ML estimates for known or invented materials

* tetragonal CdSrF4 (I41/amd): ML-r²SCAN, of the electrons alone, at long wavelengths birefringence 0.007
* monoclinic AlK3C2O5 (C2/m): ML-HSE06 hybrid DFT birefringence 0.085
* orthorhombic SnLi4Te4 (Pnma): ML-r2SCAN meta-GGA birefringence 0.136
* orthorhombic MgRa4S5 (Immm): ML-r2SCAN meta-GGA birefringence 0.030
* Sr3Tm2SnSeS6 (Cc): ML-r²SCAN, of the electrons alone, at long wavelengths birefringence 0.106
* rhombohedral YBi3S6 (R-3): ML-HSE06 hybrid DFT birefringence 0.174
* triclinic Li3HfC2O2Cl2 (P-1): ML-HSE06 hybrid DFT birefringence 0.300
* Ti(AsO4)F (C2/c): ML-r2SCAN meta-GGA birefringence 0.219
* monoclinic PtCa8Si2O14 (C2): ML-r2SCAN meta-GGA birefringence 0.052
* trigonal In2Rb3Br9 (P-3m1): ML-HSE06 hybrid DFT birefringence 0.010
* Sr6Co2C3N6O3 (I-4): ML-HSE06 hybrid DFT birefringence 0.104
* cubic Sn2BaS5 (Fd-3m): ML-HSE06 hybrid DFT birefringence 0.011
* orthorhombic AlNa3As2 (Ibam): ML-r2SCAN meta-GGA birefringence 0.269
* monoclinic SnCs4S4 (Cc): ML-HSE06 hybrid DFT birefringence 0.018
* tetragonal Ag2La2O2TeSe (P4mm): ML-HSE06 hybrid DFT birefringence 0.087
* rhombohedral Fe2Al2Y6O15 (R-3c): ML-PBE0, of the electrons alone, at long wavelengths birefringence 0.036